crystal	symmetry	theory	result
tetragonal La₂Zn₄In₃Al	P4̄m2	ML-DFT-r2SCAN	reflectance (633 nm) 57.5 %
triclinic RbAg₂IrBr₈	P1̄	ML-r²SCAN+rVV10	spin polarisation at Fermi level -57 %